Output of a DFT surrogate (not simulated directly):

According to ML-r2SCAN, a-AlOxNy (O:N = 77:23) (remark: a learned potential made the glass) has an energy of formation per atom of -2.6 eV per atom.

According to ML-HSE06 with spin–orbit coupling, the Ge–GaSb0.25P0.75 heterointerface on a (110) GaAs0.8125Sb0.1875 substrate (remark: this method failed a lab check) has a VBO (Ge − GaP0.75Sb0.25) of 0.5 eV.